Properties predicted by machine learning

With ML-r2SCAN and HSE06, we obtain for hexagonal Gd₃NiGaS₇ in P6₃, no. 173 an elastic tensor component C12 of 36 GPa. Calculations on monoclinic Sn₂RhZrO₆ in P2₁/c, no. 14 (T = 300 K) with ML-r2SCAN meta-GGA yield a lattice heat diffusivity of 1.06 mm²/s. Calculations on Ba2Au7As in P-4m2 with ML-r2SCAN meta-GGA yield an electronic density of states at the Fermi level N(EF) of 0.279 per eV per atom. Calculations on triclinic CoAs₂Ge₂O₁₀ in P-1, no. 2 with ML-r2SCAN+U shifted to the HSE06 gap yield a n at 589 nm of 1.94. With ML-r2SCAN+rVV10, we obtain for triclinic C₁₆H₂₀CaO₁₂P₂ in P-1, no. 2 an average elastic wave velocity vm of 2.58 km s⁻¹. Calculations on monoclinic Ta₂CoSe₄S₂ in C2/m, no. 12 with ML-r2SCAN+rVV10 yield an elastic tensor component C44 of 28.4 GPa. With ML-r2SCAN+rVV10 shifted to the HSE06 gap, we obtain for KLiBr2 in R-3m a zero-frequency electronic refractive index of 1.70. Calculations on monoclinic Sc₆CTe₃Se₂ in C2/m, no. 12 with ML-r2SCAN+rVV10 yield a product of bulk resistivity and mean free path (ρ0λ) along the optimal axis of 20.9 ×10⁻¹⁶ Ω m². Calculations on monoclinic Na₃CeNp₂S₆ in C2/m, no. 12 with ML-HSE06 hybrid DFT yield a predicted minimum direct energy gap of 1.93 eV. With ML-r2SCAN+rVV10 with HSE06 band edges, we obtain for a cubic AuZn (110)/cubic CuBr (110) stack (remark: this method failed a lab check) a p-type barrier height of 0.86 eV. Calculations on Hf2Be3Sn2HgBi3 in Cmcm with ML-r2SCAN meta-GGA yield an ε″ (interband, 5 eV) of 8.19. Calculations on Ag4AuSe in P2/m with ML-r2SCAN meta-GGA yield an elastic tensor component C33 of 103 GPa. With ML-r2SCAN meta-GGA, we obtain for orthorhombic Sr₂Pd₃ in Cmcm, no. 63 an ε″ (interband, 0.5 eV) of 36.7. With ML-r2SCAN meta-GGA, we obtain for tetragonal O₂Ir₂Be in I4mm, no. 107 a lowest energy among non-FM spin configurations, referenced to FM of 0 meV per magnetic atom. Calculations on In(Sn) in orthorhombic Sr₂Sn in Pnma, no. 62 with ML-r2SCAN with HSE06 band edges (remark: further charges may be stable) yield an Ec − ε(0/-) of 0.28 eV. Calculations on Hᵢ in cubic PtP₂ in Pa-3, no. 205 (optimal growth conditions for forming the defect) with ML-r2SCAN with HSE06 band edges (remark: further charges may be stable) yield a formation energy (charge -1, Fermi level at VBM) of 3.68 eV.